1. Cu2In2SeS3 in C2, Sn on In's site, in the growth that favours it most: ML-r²SCAN with HSE06 band edges (remark: further charges may be stable) charge-state -1 formation energy (EF at the VB maximum) 2.15 eV
2. Na₂ZnGe₂O₆ in I4̄, #82: ML-r2SCAN meta-GGA largest piezoelectric shear constant d 27.3 pC/N